Machine-learning estimates, not calculations

diamond cubic Si (Fd-3m), nearest-neighbor pair of a Pd_Si substitution and substitutional Cl on the Si sublattice by ML-predicted HSE06 → binding energy of the neutral pair 2.06 eV
HfZrO4 (Pc), complex of a Cu_Zr substitution and P on the Zr site, an ordered alloy by ML-HSE06 → pair binding energy at total charge +2 0.76 eV
beta-Si3N4, nearest-neighbour pair of one C atom in place of a host Si atom and Li on the Si sublattice by ML-estimated HSE06 → binding energy (positive if they attract) (C_Si(0) + Li_Si(-2) → C_Si–Li_Si(-2)) 1.05 eV
germanium, nearest-neighbour configuration of As on the Ge sublattice and Li at an interstitial site by ML-estimated HSE06 → fixed-charge binding energy for As_Ge(+1) + Li_i(+1) + 2 e⁻ → As_Ge–Li_i(0) 0.05 eV